Rough figures, taken from calculations and perturbed at random

approximate HSE06 run on HfSiO4 in I41/amd, F on O's site next to Ti on Hf's site (remark: some electrons of F_O–Ti_Hf(-4) may be the host's own) finished: (3−/4−) CTL below the CBM = 0.52 eV
approximate HSE06 run on zinc-blende InP in F-43m, O on P's site next to Sn on In's site finished: (2+/0) CTL below the CBM = 1.29 eV
approximate HSE06 run on β-Si₃N₄, P-Hf pair (P_Si–Hf_Si) finished: (−/3−) CTL below the CBM = 1.29 eV
approximate HSE06 run on ordered Hf₀.₅Zr₀.₅O₂ in Pc, no. 7, W-Al pair (W_Hf–Al_Hf), chemically ordered alloy (remark: some electrons of Al_Hf–W_Hf(-4) may be the host's own; Al_Hf–W_Hf(-4) may not be converged; some electrons of Al_Hf–W_Hf(-5) may be the host's own; Al_Hf–W_Hf(-5) may not be converged) finished: (4−/5−) CTL below the CBM = 0.4 eV